Learned estimates of DFT results for real and hypothetical materials

At the ML-DFT (r2SCAN) level, La2LuFe2Ta2N3 (space group I4/mmm, No. 139) shows an absorption of a small sphere in water (700 to 1350 nm) of 6.59 μm²/μm³.

According to ML-DFT (r2SCAN), IrMn3Ge8 (space group P4/mmm, No. 123) has an elastic constant (C44) of 51.3 GPa.

According to ML-r²SCAN with spin–orbit coupling, Tl3BSe3 (space group P21/m, No. 11) has a valence spin splitting coefficient α of 0.0000 eV Å.

At the ML-DFT (r2SCAN) level, Al2V14Co9Mo6Ru3 (space group P-1, No. 2) shows a density of 8.38 g/cm³.